Estimated by a model fitted to DFT

When N-vacancy-assisted migration of N-site Cl in zincblende boron nitride (F-43m, cubic) (+3 charge state) is calculated with ML-estimated HSE06, the migration barrier is 6.97 eV.
When P migration by the vacancy mechanism in Y2O3 (Ia-3) (bixbyite, on O's site, paired with a vacancy of O, charge -1) is calculated with ML-r2SCAN, the migration barrier is 2.89 eV.